Surrogate-model predictions

crystal; theory; remark; interfacial work of separation [J m-2]
I-42m V3S(110)/I-43d Sc4C3(110) stack; ML-r2SCAN+rVV10; this method failed a lab check: work of separation; 2.35
Pt(111) deposited on MgTiO3(0001) (ilmenite type); ML-r2SCAN+rVV10; this method failed a lab check: a work of adhesion's change between two substrates; 1.01
Cmcm Hf3AlN(021) on P-6m2 NbN(10-10); ML-r2SCAN+rVV10; -; 3.95
Fm-3m Yb(100)/Fm-3m Th(100) stack; ML-r2SCAN+rVV10; -; 1.61
Pmmn RuB2(100) on R-3m Sb(01-15); ML-r2SCAN+rVV10; -; 1.55
R-3m Bi(01-15)/Fm-3m Mg2Ge(111) stack; ML-r2SCAN+rVV10; this method failed a lab check: work of separation; 0.64
R-3m NaHoS2(10-14)/P4/nmm LiOH(001) stack; ML-r2SCAN+rVV10; -; 0.45
Cmcm SrSn(010)/P63/mcm Nb5N6(10-12) stack; ML-r2SCAN+rVV10; -; 1.26
P-62m CaAgAs(10-10)/Cmcm DyCl3(001) stack; ML-r2SCAN+rVV10; -; 0.75
I41/amd Sn(101)/I-42d CuInS2(101) stack; ML-r2SCAN+rVV10; this method failed a lab check: work of separation; 0.77
Cmcm Fe3Al2Si4(010) on Cmcm ScSi(010); ML-r2SCAN+rVV10; -; 2.71
P-3m1 Ti2O(10-10) on R3m GeTe(11-20); ML-r2SCAN+rVV10; this method failed a lab check: work of separation; 2.83
P63/mmc Be(0001)/P63/m Nb3Se4(10-10) stack; ML-r2SCAN+rVV10; -; 1.51
Pnma NaMgF3(010)/R-3c Al6Ge5(10-11) stack; ML-r2SCAN+rVV10; -; 0.61
Im-3m Na(100) on I4/mmm TiH2(112); ML-r2SCAN+rVV10; -; 0.71
Fm-3m TaC(100) on Pm-3m ZrRu(110); ML-r2SCAN+rVV10; -; 3.35